Output of a DFT surrogate for possibly hypothetical materials (not first-principles results):

VNi<sub>3</sub>/AlGaSb<sub>2</sub>(001) / ML-r²SCAN with HSE06 band edges (remark: this method failed a lab check) / electron barrier: 0.53 eV
Lu12GaCuSn2 [P4/mmm] / ML-DFT (r2SCAN) / plasma frequency: 2.58 eV
P63/mmc Dy(10-11) on R-3m KYS2(10-11) / ML-r²SCAN+rVV10 with HSE06 band edges (remark: this method failed a lab check; 4f levels left out) / electron barrier: 0.19 eV
Al<sub>4</sub>SnS<sub>7</sub> [#31], vacancy on the Al sublattice / ML-r²SCAN+rVV10 with HSE06 band edges (remark: further charges may be stable) / transition level above valence band (0/-1): 1.16 eV
amorphous Sr<sub>0.5</sub>Ga<sub>0.5</sub>O<sub>1.25</sub> / ML-r²SCAN+rVV10 (remark: a learned potential made the glass) / Young's modulus: 67 GPa
amorphous Hf<sub>0.52</sub>Zr<sub>0.36</sub>Si<sub>0.12</sub>O<sub>2</sub> / ML-DFT (r2SCAN) (remark: a learned potential made the glass) / static dielectric constant: 18.5
Ba<sub>x</sub>Pb<sub>1−x</sub>TiO<sub>3</sub> (x = 0.5)/BaZr<sub>x</sub>Ti<sub>1−x</sub>O<sub>3</sub> (x = 0.5) grown on K<sub>0.5</sub>Na<sub>0.5</sub>Ta<sub>0.5</sub>Nb<sub>0.5</sub>O<sub>3</sub>(001) / an ML model of a dielectric-dependent hybrid + spin-orbit coupling (remark: this method failed a lab check) / electron barrier from the first layer into the second: 0.60 eV
Zn(0001)/Ti-terminated 211 MAX-structured Ti<sub>2</sub>AlN(0001) stack / ML-r²SCAN+rVV10 (remark: this method failed a lab check) / work of separation: 3.54 J/m²